Values estimated by a neural network for known or invented materials (not simulated directly)

* RbCN3O6 (P21/c): ML-r2SCAN hole mass 22.5 m_0
* Ga₂SiTe₅ (101̄) (P2₁, #4): ML-r2SCAN+rVV10 E_vac − E_VBM 5.19 eV
* ScSn2SbSe5 (P-3m1): ML-r2SCAN K0 27.3 GPa
* GaSb₀.₈₁₂₅P₀.₁₈₇₅/ZnTe₀.₂₅Se₀.₇₅ interface, pseudomorphic on GaSb(001): ML-HSE06+SOC (remark: this method failed a lab check) valence band offset Ev(GaP₀.₁₈₇₅Sb₀.₈₁₂₅) − Ev(ZnSe₀.₇₅Te₀.₂₅) 0.88 eV
* ZnBe2O3 (Imm2): ML-r2SCAN clamped-ion permittivity ε∞ computed with the r2SCAN functional 3.37
* H₁₁Pd₃C₁₆O₄F₁₃ (P1̄, #2): ML-HSE06 estimated energy band gap 3.31 eV
* Ni(100) contact to 1L-PtTe₂: ML-r2SCAN+rVV10 rigid work of separation 1.89 J/m^2
* ScI₂Cl (C2/m, #12): ML-r2SCAN+rVV10 estimated energy band gap 2.27 eV
* Ga₀.₈₁₂₅In₀.₁₈₇₅Sb/Al₀.₁₈₇₅In₀.₈₁₂₅As interface, pseudomorphic on In₀.₈₇₅Al₀.₁₂₅As(001): ML-HSE06+SOC (remark: this method failed a lab check) conduction band offset Ec(In₀.₈₁₂₅Al₀.₁₈₇₅As) − Ec(In₀.₁₈₇₅Ga₀.₈₁₂₅Sb) -0.62 eV
* GeInI₄ (C2/m, #12): ML-HSE06 estimated energy band gap 1.63 eV
* CuSrF4 (P21/c), (001) surface: ML-r2SCAN E_vac − E_VBM 6.38 eV
* KSb₀.₅Ta₀.₅O₃/Ba₀.₅Sr₀.₅Zr₀.₂₅Sn₀.₇₅O₃ interface, pseudomorphic on SrTiO₃(001): an ML model of a dielectric-dependent hybrid+SOC (remark: this method failed a lab check) conduction band offset Ec(Ba₀.₅Sr₀.₅Zr₀.₂₅Sn₀.₇₅O₃) − Ec(KTa₀.₅Sb₀.₅O₃) 0.17 eV
* SiAlTaOxNy glass (Si:Al:Ta = 67:25:8, O:N = 88:12): ML-r2SCAN (remark: a learned potential made the glass) estimated electronic band gap taking tail states into account 3.37 eV
* C2/m TaTe2(20-1) on Fm-3m RbBr(100): ML-r2SCAN+rVV10 with HSE06 band edges (remark: this method failed a lab check) n-SBH 3.68 eV
* PbSnSe₂ (R3m, #160), Pb self-interstitial (Pbᵢ), at the defect's most favorable μ limit: ML-r2SCAN+rVV10 with HSE06 band edges (remark: further charges may be stable) E_form (EF at midgap) 1.83 eV
* ZrOS (P2₁3, #198), Sb substitutional on S (Sb_S): ML-r2SCAN with HSE06 band edges (remark: further charges may be stable) ε(+/0) − Ev 1.56 eV